Surrogate-model predictions

Task: estimate the ML-r2SCAN+rVV10 result for CuAu(101) on MgB-ended MgB2(10−14) (aluminium diboride structure) (remark: this method has passed no lab check, and failed one on pairs that react).
Answer: work of separation (WoS) 2.43 J m-2

Q: What does ML-r2SCAN+rVV10 give for a film of platinum digermanide (110) on Sr₂SnS₄(100) (remark: this method failed a lab check: work of separation)?
A: The work of interfacial separation is 0.56 J m-2.

Task: estimate the ML-r2SCAN+rVV10 result for a film of gold(100) on V₆Si₅(110).
Answer: work of interfacial separation 2.95 J m-2

Q: What does ML-r2SCAN+rVV10 give for P-31c Ti3O(0001) on P63/mmc LiNbO2(0001) (remark: this method failed a lab check: work of separation)?
A: The work of interfacial separation is 1.09 J m-2.

Task: estimate the ML-r2SCAN+rVV10 result for a film of potassium(111) on YCo₅(101̄0).
Answer: work of interfacial separation 1.43 J m-2

Q: What does ML-r2SCAN+rVV10 give for a film of Co₂MnSi(110) on barium stannate (100) (remark: this method failed a lab check: work of separation)?
A: The work of interfacial separation is 1.97 J m-2.

Task: estimate the ML-r2SCAN+rVV10 result for I-42m V3S(110) on P6/mmm TaB2(10-11).
Answer: work of interfacial separation 3.3 J m-2

Task: estimate the ML-r2SCAN+rVV10 result for a film of LaGa₂(101̄1) on nickel arsenide (101̄0).
Answer: work of interfacial separation 1.88 J m-2